At the ML-r2SCAN meta-GGA level, tetragonal potassium bismuth copper fluoride (KBiCu$_2$F$_8$) (I422) shows a predicted energy gap of 2.2 eV. According to ML-r2SCAN meta-GGA, tetragonal BeAs$_2$N$_4$ (I-42d) has a shear elastic modulus of 129 GPa. According to an ML model of a dielectric-dependent hybrid + SOC, CaSnO3/SrZr0.25Ge0.75O3 on KTaO3(001) (remark: this method failed a lab check) has a ΔE$_c$ (SrZr$_{0.25}$Ge$_{0.75}$O$_3$ relative to CaSnO$_3$) of 0.4 eV. At the ML-HSE06 hybrid DFT level, monoclinic silver mercury tin selenide (Ag$_2$HgSnSe$_4$) (Pm) shows a predicted energy gap of 0.0 eV. According to ML-r2SCAN meta-GGA, a CaTi/a-Al$_2$O$_3$ gate stack (remark: a learned potential made the glass; this method failed a lab check) has an effective work function of the metal on the dielectric of 3.3 eV. At the ML-r2SCAN meta-GGA level, orthorhombic Y-Zn-Pt compound YZnPt$_2$ (Cmcm) shows a shear elastic modulus of 44 GPa. At the ML-r2SCAN meta-GGA level, RbAsH2 (Pmmn) shows a conduction-band effective mass of 0.4 m_e. At the ML-HSE06 hybrid DFT level, orthorhombic uranium tantalum chromium oxide (UTa$_3$Cr$_9$O$_{25}$) (Fddd) shows a predicted energy gap of 0.7 eV. According to ML-r²SCAN+rVV10, Ag (111) deposited on AlN (11−20) (remark: this method failed a lab check) has a work of separation of 1.2 J/m2. At the ML-r2SCAN meta-GGA level, orthorhombic Sc-Re-Ga compound ScRe$_6$Ga$_6$ (Immm) shows an α$_V$/3 at 300 K of 8 10⁻⁶/K. According to ML-r2SCAN meta-GGA, the (10-3) surface of NdAsO4 (P21/c) has a surface energy σ of 0.7 J/m2. At the ML model of the study of adsorption in HSE06+D4 (starting from r²SCAN's structures) level, orthorhombic Cu-Ga compound CuGa (101) (Pnma) shows an E$_{ads}$ of CO (HSE06+D4) of -0.7 eV. According to ML-r²SCAN+rVV10 with HSE06 band edges, In-site Sn (Sn$_{In}$) in triclinic ZnIn$_2$TeSe$_3$ (P1) (remark: further charges may be stable) has an E(+/0) - E$_{VBM}$ of 1.4 eV. At the ML-r²SCAN+rVV10 level, monoclinic ordered Hf$_{0.75}$Ti$_{0.25}$Bi (130) (C2) shows a surface energy σ of 1.1 J/m2. According to ML-r2SCAN meta-GGA, the interchange of one Ge atom and one Zn atom in monoclinic erbium zinc germanide (ErZn$_{11}$Ge) (C2/m) (charge: 0) has a swap energy ΔE$_{swap}$ for two nearby atoms of 0.1 eV. According to ML-r²SCAN with HSE06's shift, non-crystalline Si-Ba-In-O (cation ratio Si:Ba:In = 54:42:4) (remark: a learned potential made the glass; this method failed a lab check) has a predicted Tauc bandgap E$_g$ of 5.6 eV.